{"formula": "orthorhombic SrZnHf2N4", "sg": "Cmcm", "case": "vacancy on the N sublattice (V_N)", "xc": "ML-r²SCAN with HSE06 band edges", "remark": "further charges may be stable", "charge-state transition level (+/0) referenced to the VBM [eV]": 1.67}
{"formula": "roterbärite (BiCuPdSe3)", "case": "Cr dopant on a Cu site (Cr_Cu)", "xc": "ML-r²SCAN with HSE06 band edges", "remark": "further charges may be stable", "charge-state transition level (+/0) referenced to the VBM [eV]": 0.83}
{"formula": "Mg6Si2Sn3GeP12", "sg": "I-4", "case": "Ge vacancy", "xc": "ML-r²SCAN+rVV10 with HSE06 band edges", "remark": "further charges may be stable", "charge-state transition level (+/0) referenced to the VBM [eV]": 0.67}
{"formula": "cubic Ca3SnO", "sg": "Pm-3m", "case": "Br dopant on an O site (Br_O)", "xc": "ML-r²SCAN with HSE06 band edges", "remark": "further charges may be stable", "charge-state transition level (+/0) referenced to the VBM [eV]": 0.29}
{"formula": "cubic InP", "sg": "F-43m", "case": "Se dopant on a P site (Se_P)", "xc": "ML-HSE06", "remark": "further charges may be stable", "charge-state transition level (+/0) referenced to the VBM [eV]": 1.43}
{"formula": "tetragonal CdZn4O5", "sg": "I-4m2", "case": "Dy dopant on a Cd site (Dy_Cd)", "xc": "ML-r²SCAN with HSE06 band edges", "remark": "further charges may be stable; 4f levels left out", "charge-state transition level (+/0) referenced to the VBM [eV]": 1.84}
{"formula": "triclinic Ga2O(PO4)", "sg": "P-1", "case": "S dopant on an O site (S_O)", "xc": "ML-r²SCAN with HSE06 band edges", "remark": "further charges may be stable", "charge-state transition level (+/0) referenced to the VBM [eV]": 1.41}
{"formula": "C7H14O6", "sg": "C2", "case": "O vacancy", "xc": "ML-HSE06", "remark": "further charges may be stable", "charge-state transition level (+/0) referenced to the VBM [eV]": 1.74}